# Properties predicted by machine learning for real and hypothetical materials (not calculations)

ML-GW (G₀W₀@r2SCAN) run on ZrSiNiO5 (space group Cmcm) finished: estimated bandgap energy = 4.4 eV
ML-r2SCAN+rVV10 run on C2O2F6 (space group C2) finished: effective hole mass = 19 m₀
ML-r2SCAN+rVV10 with HSE06 band edges run on Cr(110)/fluorite-structured CeO2(110) finished: electron injection barrier = 0.5 eV
ML-r2SCAN with HSE06 band edges run on YIr contact to Cd2SeTe(001) (remark: this method failed a lab check) finished: electron injection barrier = -0.2 eV